{"compound": "Li3P2Sr (001)", "space_group": "C2/m", "method": "an ML model of the study of adsorption in HSE06+D4 (starting from r²SCAN's structures)", "adsorption energy ΔE_S calculated with HSE06+D4 [eV]": -1.5}
{"compound": "Yb/diamond(110) Schottky contact", "method": "ML-r²SCAN with HSE06 band edges", "remark": "this method failed a lab check", "barrier height Φ_Bn [eV]": 4.1}